Formula & Space group & Theory & Bulk modulus K [GPa] \\
\hline
Ta2IrC2 & I4/mmm & ML-PBEsol & 326 \\
Na2GeSe3 & P21/c & ML-r2SCAN+rVV10 & 21.9 \\
AuInZrTe3 & Cmcm & ML-r2SCAN+rVV10 & 40.5 \\
CaLa3Se4 & Cmmm & ML-r²SCAN & 67 \\
Sr6Sn13Te20 & P-3m1 & ML-r2SCAN+rVV10 & 39.9 \\
CaMg3(TiO3)4 & R32 & ML-r2SCAN+U & 180 \\
Zn2Sn3O8 & C2/m & ML-r²SCAN & 137 \\
SrRu2GeN & Cmcm & ML-PBEsol & 155 \\
CaZnGa3 & I4mm & ML-r²SCAN & 65 \\
NaLiAl2H6O7 & Aea2 & ML-r²SCAN & 42.8 \\
Y4C2As & Cmcm & ML-r²SCAN & 96 \\
β-eucryptite (LiAlSiO4) & P6422 & ML-r²SCAN & 100 \\